Machine-learning estimates, not calculations

film of P63/mmc Re(0001) on P21/c Pt5Se4(001) | ML-r2SCAN+rVV10 | separation work: 2.3 J/m²
Mg(0001) bonded to AlN(10−10) | ML-r2SCAN+rVV10 (remark: this method failed its lab check) | ideal work of separation (W_sep): 1.5 J/m²
film of Fm-3m Pd(100) on Pnma PdSi(011) | ML-r2SCAN+rVV10 | separation work: 3.9 J/m²
film of I-4 Ni3P(110) on Pm-3m ZrRu(100) | ML-r2SCAN+rVV10 | separation work: 3.9 J/m²
film of P63/mmc Ru(10-10) on P4/mmm TiAl(110) | ML-r2SCAN+rVV10 | separation work: 5.1 J/m²
film of Fm-3m Ni(111) on Pm-3m ScAl3(100) | ML-r2SCAN+rVV10 | separation work: 4.3 J/m²
I41/a CaZnF4(101) on F-43m InAs(110) | ML-r2SCAN+rVV10 | separation work: 0.7 J/m²
P6/mmm YGa2(10-11) on Pm-3m NdHg(100) | ML-r2SCAN+rVV10 | separation work: 2.1 J/m²
film of F-43m SiC(110) on Cc Cu2SiS3(010) | ML-r2SCAN+rVV10 | separation work: 2.1 J/m²
film of Pm-3m HfRu(100) on P63/mmc Ru(0001) | ML-r2SCAN+rVV10 | separation work: 5.1 J/m²
Cmcm YGe3(010) on P21/c Ba2TiO4(001) | ML-r2SCAN+rVV10 (remark: this method failed a lab check: work of separation) | separation work: 0.9 J/m²
film of Pm-3m Mg3NF3(100) on R3m GeTe(11-20) | ML-r2SCAN+rVV10 | separation work: 0.4 J/m²
Fm-3m Rh(111) on P-31m SrSb2O6(10-12) | ML-r2SCAN+rVV10 (remark: this method failed a lab check: work of separation) | separation work: 1.5 J/m²
film of Fm-3m TiC(100) on P63/mcm Y5Ge3(10-10) | ML-r2SCAN+rVV10 | separation work: 2.1 J/m²
film of I41/amd TaBO4(110) on Pnnm OsAs2(010) | ML-r2SCAN+rVV10 | separation work: 0.5 J/m²
P63mc CuI(11-20) on R-3 SbI3(10-11) | ML-r2SCAN+rVV10 | separation work: 0.2 J/m²